Estimates from a network trained on simulations for possibly hypothetical materials:

amorphous In0.36Sn0.29Zn0.26Ge0.09O1.56 was studied in ML-r2SCAN+rVV10 (remark: a learned potential made the glass), where its formation energy equals -1.73 eV/atom.

Os2ThP2 in No. 154 (temperature: 300) was studied in ML-r2SCAN, where its mean lattice thermal conductivity with one isotope of each element at 300 K by the Boltzmann equation in r2SCAN equals 6.7 W/(m K).

Within ML-r2SCAN+rVV10, the wurtz-stannite Cu2HgSiSe4(110)/cubic Ge(111) interface (remark: this method failed a lab check) is found to have a work of separation of 0.93 J/m².

Within ML-r2SCAN, amorphous Hf0.51Si0.25Ta0.24O2.12 (remark: a learned potential made the glass) is found to have a static dielectric constant of 13.2.

Within ML-r2SCAN+rVV10, the B2O3(01−11) (trigonal boria type)–Al(001) interface (remark: this method failed a lab check) is found to have a work of separation of 0.19 J/m².

Within ML-r2SCAN+rVV10, AlCoMgO4 in No. 74 is found to have a mean electron effective mass of 1.07 m_e.

Within ML-DD-RSH-CAM, the point defect W_In in InN3O9 in No. 9 (remark: further charges may be stable) is found to have a transition level above valence band (0/-1) of 6.96 eV.

Within ML-r2SCAN, the (11-22) facet of Zr2Nb3Ge3 in No. 193 is found to have a surface energy of 1.93 J/m2.

The (0001) facet of Sr2RaTe3 in No. 164 (from the bulk band edges) was studied in ML-HSE06, where its ionization energy equals 3.00 eV.

The (001) facet of MgY4Te5 in No. 87 was studied in ML-r2SCAN+rVV10, where its surface energy equals 0.50 J/m2.

Within ML-HSE06 + SOC, an In0.0625Ga0.9375As0.5P0.5/Al0.5625Ga0.4375As0.3125P0.6875 heterostructure, strained to In0.0625Ga0.9375P (001) (remark: this method failed a lab check) is found to have an electron barrier from the first layer into the second of -0.32 eV.

Zr7MgCa5Ra7O27 in No. 221 was studied in ML-DD-r2SCANH with spin-orbit coupling, where its estimated band gap equals 5.68 eV.

Within ML-r2SCAN+rVV10 with HSE06 band edges, Cmc21 BaZnF4(010) on Pm-3m CsCl(110) is found to have a valence offset (film less substrate) of -1.96 eV.

Within ML-r2SCAN, ZrMg3 in I4/mmm is found to have a phonon-limited resistivity at 300 K of 22.3 μΩ cm.

Within ML-r2SCAN+rVV10 with HSE06 band edges, the Li3PO4(010) (lithiophosphate type)–Ni(111) interface is found to have an electron barrier of 4.32 eV.

Fm-3m MgO(100) on I4mm BaSrTi2O6(100) [perovskite (110)] was studied in ML-r2SCAN+rVV10 (remark: this method failed a lab check), where its work of separation equals 0.76 J/m².

PbCs2Te2 in No. 72 was studied in ML-HSE06, where its estimated band gap equals 2.00 eV.

Within ML-r2SCAN with HSE06's shift, amorphous Al0.4Hf0.37Ta0.23O1.915 (remark: a learned potential made the glass; this method failed a lab check) is found to have an estimated Tauc gap of 5.01 eV.

a GaP/AlxGa1−xAs (x = 0.5) heterostructure, strained to AlP (001) was studied in ML-HSE06 + SOC (remark: this method failed a lab check), where its electron barrier from the first layer into the second equals -0.15 eV.

The (110) surface of PdRh5Te8 in F-43m was studied in ML-r2SCAN, where its work function equals 4.89 eV.

I41/amd LuVO4(100) on P42/mnm TiO2(110) was studied in ML-r2SCAN+rVV10 with HSE06 band edges, where its valence offset (film less substrate) equals -0.93 eV.

amorphous Zr0.95La0.05O1.975 was studied in ML-r2SCAN (remark: a learned potential made the glass), where its static dielectric constant equals 24.4.

Within ML-r2SCAN+rVV10, amorphous Y0.44Al0.41Si0.15O1.575 (remark: a learned potential made the glass) is found to have a density of 4.03 g/cm³.

Sr3Ti on amorphous Al2O3 was studied in ML-r2SCAN (remark: a learned potential made the glass; this method failed a lab check), where its effective work function equals 3.29 eV.